Estimates for ideal, clean interfaces

formula & theory & remark & result \\
\hline
YbHg (111)/MgB2 (10-11) interface & ML-predicted r2SCAN+rVV10 & - & work of separation per unit area 2 J m⁻² \\
Pd3S (111)/NiB (010) interface & ML-predicted r2SCAN+rVV10 & - & work of separation per unit area 3.3 J m⁻² \\
Pd2B (010)/KZnF3 (100) interface & ML-predicted r2SCAN+rVV10 & this method failed a lab check: work of separation & work of separation per unit area 0.8 J m⁻² \\
P6/mmm SrPd5(10-10) on I41/amd Mo2N(100) & ML-predicted r2SCAN+rVV10 & - & work of separation per unit area 3.4 J m⁻² \\
Ga (010) on top of rutile-structured TiO2 (100) & ML-predicted r2SCAN+rVV10 & this method failed a lab check: a work of adhesion's change between two substrates & interface separation energy 0.5 J m⁻² \\
Cr5B3 (101)/YPt2 (100) interface & ML-predicted r2SCAN+rVV10 & - & work of separation per unit area 4 J m⁻² \\
Fddd TiGe2(010) on R-3c Ni3C(01-12) & ML-predicted r2SCAN+rVV10 & - & work of separation per unit area 3.6 J m⁻² \\
NbIr (100)/PbF4 (001) interface & ML-predicted r2SCAN+rVV10 & this method failed a lab check: work of separation & work of separation per unit area 6.6 J m⁻² \\
AlB2 (10-11)/ScVO4 (100) interface & ML-predicted r2SCAN+rVV10 & this method failed a lab check: work of separation & work of separation per unit area 0.9 J m⁻² \\
HfB2 (11-20)/ZrNi3 (0001) interface & ML-predicted r2SCAN+rVV10 & - & work of separation per unit area 4.5 J m⁻² \\
TiH2 (101)/HoHg (110) interface & ML-predicted r2SCAN+rVV10 & - & work of separation per unit area 1.9 J m⁻² \\
P63/mmc V2AlC(0001) on Pnnm CuSe2(010) & ML-predicted r2SCAN+rVV10 & - & work of separation per unit area 3.2 J m⁻² \\
Ni3S2 (01-12)/Bi2Se3 (0001) interface & ML-predicted r2SCAN+rVV10 & this method failed a lab check: work of separation & work of separation per unit area 1.1 J m⁻² \\
Ti5Si4 (101)/Mn2Au (001) interface & ML-predicted r2SCAN+rVV10 & - & work of separation per unit area 3.3 J m⁻² \\
MoSi2 (101)/hexagonal BN (0001) interface & ML-predicted r2SCAN+rVV10 & this method failed a lab check: work of separation & work of separation per unit area 0.4 J m⁻² \\
MgGeAs2 (110)/Mg2Sn (111) interface & ML-predicted r2SCAN+rVV10 & - & work of separation per unit area 0.8 J m⁻² \\
Bi (0001)/MgAu (100) interface & ML-predicted r2SCAN+rVV10 & - & work of separation per unit area 0.9 J m⁻² \\
Cr5B3 (101)/Pd7Se2 (10-1) interface & ML-predicted r2SCAN+rVV10 & - & work of separation per unit area 4.1 J m⁻² \\
hexagonal CdSe (11-20)/Tm2O2S (01-11) interface & ML-predicted r2SCAN+rVV10 & - & work of separation per unit area 0.4 J m⁻² \\
CdAs2O6 (10-11)/BaZnOS (110) interface & ML-predicted r2SCAN+rVV10 & - & work of separation per unit area 1 J m⁻² \\
SrAg5 (10-10)/ZrB2 (0001) interface & ML-predicted r2SCAN+rVV10 & - & work of separation per unit area 2.7 J m⁻² \\
ScTe (10-10)/Ta (110) interface & ML-predicted r2SCAN+rVV10 & - & work of separation per unit area 1.5 J m⁻² \\
Os (0001) on top of ScN (001) & ML-predicted r2SCAN+rVV10 & this method failed its lab check & interface separation energy 2.2 J m⁻² \\
ZnSnAs2 (101)/GaSb (110) interface & ML-predicted r2SCAN+rVV10 & - & work of separation per unit area 0.8 J m⁻² \\
NbAs (001)/RbSmO2 (10-11) interface & ML-predicted r2SCAN+rVV10 & this method failed a lab check: work of separation & work of separation per unit area 1.1 J m⁻² \\
SrF2 (110)/CsPbCl3 (100) interface & ML-predicted r2SCAN+rVV10 & - & work of separation per unit area 0.5 J m⁻² \\
LuIr2 (110)/ScSe (100) interface & ML-predicted r2SCAN+rVV10 & - & work of separation per unit area 3 J m⁻² \\
CaAg (010)/LaPd3 (111) interface & ML-predicted r2SCAN+rVV10 & - & work of separation per unit area 1.8 J m⁻² \\
P-6m2 MoP(10-10) on I41/amd YVO4(110) & ML-predicted r2SCAN+rVV10 & this method failed a lab check: work of separation & work of separation per unit area 0.7 J m⁻² \\
Im-3m Ta(111) on P63/mmc YSF(0001) & ML-predicted r2SCAN+rVV10 & this method failed a lab check: work of separation & work of separation per unit area 1.4 J m⁻² \\
AuSn4 (001)/SiO2 (001) (I-42d) interface & ML-predicted r2SCAN+rVV10 & this method failed a lab check: work of separation & work of separation per unit area 1 J m⁻² \\
LaBi (100)/GaF3 (10-14) interface & ML-predicted r2SCAN+rVV10 & this method failed a lab check: work of separation & work of separation per unit area 1.1 J m⁻² \\